Rough figures, taken from calculations and perturbed at random

formula; symmetry; case; method; remark; result
HfO4Zr; Pc; point defect C_O, ordered arrangement of the alloy atoms; approximate HSE; -; (2+/2−) thermodynamic transition level above the valence band edge 3.17 eV
α-Al2O3; R-3c; C_O–C_O center; approximate HSE; "C_O–C_O(+6) may not be converged; C_O–C_O(+4) may not be converged; the host may rearrange around C_O–C_O(+4); a level of C_O–C_O may be missing"; (6+/4+) thermodynamic transition level above the valence band edge 0.56 eV